non-crystalline (Ta₂O₅)₀.₈(Nb₂O₅)₀.₂
functional: ML-r²SCAN+rVV10
remark: a learned potential made the glass
ρ: 6.77 g/cm³

AgB₂Ni₂ (Cmmm)
functional: ML-r2SCAN meta-GGA
shear modulus of elasticity: 67 GPa

junction between GaP₀.₃₇₅As₀.₆₂₅ and Mg₀.₉₃₇₅Cd₀.₀₆₂₅S grown on GaSb(001)
functional: ML-HSE06 + SOC
remark: this method failed a lab check
conduction band offset (Cd₀.₀₆₂₅Mg₀.₉₃₇₅S relative to GaAs₀.₆₂₅P₀.₃₇₅): 0.82 eV

AlCS₁₂Ta₆Tl₄ (I4̄m2)
functional: ML-r²SCAN+rVV10
E_f: -1.00 eV/atom

Cu₂MgSe₄Ti (I4̄2m)
functional: ML-r2SCAN meta-GGA
electronic part of the relative permittivity (εel): 9.4

Hf3Ru on amorphous Al2O3 with 7 O/nm² between them
functional: ML-r2SCAN meta-GGA
remark: a learned potential made the glass; this method failed a lab check
effective work function: 3.56 eV

I4/mcm W5Si3(110) on C2/c Y2GeO5(20-1), fit 3
functional: ML-r²SCAN+rVV10 with HSE06 band edges
remark: this method failed a lab check
barrier height ΦBn: 1.70 eV

FePd gate electrode on Al₂O₃
functional: ML-r2SCAN meta-GGA
remark: a learned potential made the glass; this method failed a lab check
effective work function: 4.79 eV

non-crystalline (ZrO₂)₀.₇₉₅(Ta₂O₅)₀.₂₀₅
functional: ML-r²SCAN+rVV10
remark: a learned potential made the glass
ρ: 6.48 g/cm³

amorphous Si88Sb12 oxide
functional: ML-r²SCAN+rVV10
remark: a learned potential made the glass
tensile modulus: 65 GPa

crystalline SiW gate electrode on ZrO₂, interfacial oxygen 4.5 nm⁻²
functional: ML-r2SCAN meta-GGA
remark: a learned potential made the glass; this method failed a lab check
effective work function: 4.23 eV

HfO₂(010) [Pbca]/CuBS₂(110) [I4̄2d] interface
functional: ML-r²SCAN+rVV10 with HSE06 band edges
valence band offset (HfO₂ relative to CuBS₂): -3.04 eV